# Values estimated by a neural network for possibly hypothetical materials (not calculations)

Calculations on amorphous In62Te19Ge13Mo6 oxide with ML-r2SCAN+rVV10 (remark: a learned potential made the glass) yield a formation energy E$_f$ of -1.75 eV/atom.